Estimates for ideal, clean interfaces

1. CuTe(001) [Pmmn] on TaSi2(10-11) [P6422]: ML-estimated r2SCAN+rVV10 work of separation W_sep 0.95 J/m2